Surrogate-model predictions (not first-principles results):

triclinic Sn$_4$H$_6$N$_6$O$_6$ [P$\bar{1}$] by ML-r2SCAN + spin-orbit coupling => coefficient α of the SOC-induced valence-band spin splitting 0.0000 eV Å
TeMoHfO6 [Amm2] by ML-r2SCAN+U shifted to the HSE06 gap => optical anisotropy Δn (589 nm) 0.31